Approximate values from a learned model for possibly hypothetical materials (not simulated directly).

We ran ML-r2SCAN+rVV10 with HSE06 band edges on the Pd(100)/GaAs(110) interface (remark: this method failed a lab check) and found that its n-type barrier height is 0.71 eV.
When a (110)-oriented surface of Zn2Al6N (Fm-3m, No. 225) is calculated with ML-r2SCAN, the work function φ is 4.10 eV.